Estimates, from a fitted model

Columns: ML-estimated lattice thermal conductivity [W/m·K]; ML-estimated melting temperature [K]
NbZnSb, 4.22 1520
KCoSb (P4/nmm, no. 129), 2.66 1019
MgSnAs2, 8.7 1051
Ag0.01Bi2Te2.65Se0.35, 0.83 850
Na0.9FeGe0.7As0.3 (P4/nmm, no. 129), 3.19 1118
LuMg2Sb2, 3.63 1568
MgAg0.95As0.9P0.1, 1.14 1256
Ca2Mg2As3, 2.84 1685